Estimated by a model fitted to DFT

{"compound": "SiC", "space_group": "F-43m", "system": "vanadium hopping between interstitial positions, 3C, charge state +2", "method": "ML-estimated r2SCAN", "migration barrier [eV]": 2.71}